Estimates, from a fitted model

# ML-estimated volume per atom [Å³]; ML-estimated rigidity [GPa]; ML-estimated ΔH_f [eV/atom]; ML-estimated room-temperature thermal conductivity [W/(cm K)]
Sr8V2CuAs4O24 14.35 35 -2.58 0.0183
Pr20.16Ho0.84Fe8Bi7C12 22.0 35 -0.55 0.0139
Tb3Te4 (space group I-43d) 29.1 29 -1.61 0.0194
V2MgH4O8 10.20 34 -1.95 0.0253
Li7TaN4 9.77 61 -0.89 0.0387
CeOs2 18.58 49 -0.26 0.084
FH4KO2 10.77 10 -1.51 0.0148
Ba0.92Sr0.08GeO3 16.81 33 -2.63 0.0202
SrNdTiFeO6 12.08 80 -3.10 0.0273
MgIn2(As2O7)2 12.91 44 -1.75 0.055
Ba2MnCu2(SO)2 17.56 39 -1.77 0.0158
Cs10Te4I3 49.8 6.1 -1.43 0.0060
GdAg2Ge2 19.58 40 -0.41 0.258
CdCuFeF7 12.82 27 -2.27 0.0220
Na2Co(WS4)2 22.1 13 -0.78 0.0147
La3Sc2Al3O12 12.67 79 -3.75 0.0357